{"compound": "C8H22I6P2Pb", "space_group": "P21/c", "method": "ML-r²SCAN+rVV10 shifted to the HSE06 gap", "efficiency of an ideal solar cell 0.5 μm thick by direct absorption [%]": 8.7}
{"compound": "KAgSeO4", "space_group": "P31c", "method": "ML-r²SCAN shifted to the HSE06 gap", "efficiency of an ideal solar cell 0.5 μm thick by direct absorption [%]": 0.0}
{"compound": "Ca₅CsBr₁₂", "space_group": "P1̄, #2", "method": "ML-r²SCAN+U+rVV10 shifted to the HSE06 gap", "efficiency of an ideal solar cell 0.5 μm thick by direct absorption [%]": 6.2}
{"compound": "chalcopyrite CdSiSb₂", "method": "ML-r²SCAN+rVV10 shifted to the HSE06 gap", "efficiency of an ideal solar cell 0.5 μm thick by direct absorption [%]": 26.0}